ML estimates for known or invented materials:

When a Pt_Mg center in magnesium silicon phosphide [I-42d] (under the most favorable growth conditions for the defect) is calculated with ML-r2SCAN with HSE06 band edges (remark: further charges may be stable), the midgap formation energy is 2.20 eV.
We ran ML-r2SCAN on Sr2La4Pd2Pt3Rh3 [P-1] and found that its free-carrier plasma frequency is 2.34 eV.
We ran ML-r2SCAN on Li2Pt5Al [Pbam] and found that its predicted energy band gap is 0.00 eV.
When a Th_i center in Hf3ThO8 [P1] is calculated with ML-HSE06 (remark: further charges may be stable), the charge-state transition level (0/1+) referenced to the VBM is 4.63 eV.
When VAs2O6 [P1] is calculated with ML-r2SCAN+U+rVV10, the elastic shear modulus is 37.9 GPa.
When a V_O[0] center in Ti4Nb4N4O9 [P2/m] (under oxygen-rich conditions) is calculated with ML-r2SCAN, the ΔEf is 5.11 eV.
We ran ML-GW (G₀W₀@HSE06) on Cs3MnGa2O6(OH)4 [P2] and found that its predicted energy band gap is 3.85 eV.
We ran ML-r2SCAN with HSE06 band edges on the H-terminated diamond(111)/PtSn4 interface (remark: this method failed a lab check) and found that its ΦBn is 4.82 eV.
When C2/c Bi2Se3O10(100) on R-3m CsICl2(01-12) is calculated with ML-r2SCAN+rVV10 (remark: this method failed a lab check), the work per unit area to separate the interface into two free surfaces is 0.25 J/m2.
When a BaxPb1−xHfO3 (x = 0.5)/KTaxNb1−xO3 (x = 0.5) heterostructure grown on PbZr0.5Ti0.5O3(001) is calculated with an ML model of a dielectric-dependent hybrid+SOC (remark: this method failed a lab check), the VBM of Ba0.5Pb0.5HfO3 relative to KTa0.5Nb0.5O3 is 0.54 eV.
We ran ML-r2SCAN+rVV10 on double-layer Nb2LuTe2 (remark: this method failed a lab check) and found that its energy per unit area required to separate the layers is 0.411 J/m2.
When Zn4SbS2I [I-42m] is calculated with ML-r2SCAN, the predicted energy band gap is 1.47 eV.